Approximate values from a learned model:

SrAl2Sb2O7 (R32), C on O's site, in the growth that favours it most by ML-r2SCAN with HSE06 band edges (remark: further charges may be stable) => formation energy in the 0 charge state with the Fermi level at the valence band maximum 5.64 eV
hexagonal WSeO (P6̄m2), V_{Se} center, at the allowed chemical potentials that minimize its formation energy by ML-r2SCAN+rVV10 with HSE06 band edges (remark: further charges may be stable) => formation energy in the 0 charge state with the Fermi level at the valence band maximum 2.09 eV